Properties predicted by machine learning for real and hypothetical materials.

When YCo$_{6}$IrPt$_{4}$ (P4/mmm) is calculated with ML-r²SCAN, the intraband plasma frequency is 4.04 eV.